Compound & Space group & Method & Result \\
\hline
Mn$_3$(PO$_4$)$_2$(OH)$_2$ & #160 & ML-HSE & birefringence δ 0.051 \\
Ti3Zn5Ir4Au2 & R-3m & ML-r²SCAN & reflectance at 450 nm 53.0 % \\